ML estimates for possibly hypothetical materials (not calculations).

We ran ML-r²SCAN on the TlW/silica interface (remark: a learned potential made the glass; this method failed a lab check) and found that its effective gate work function φm,eff is 3.84 eV.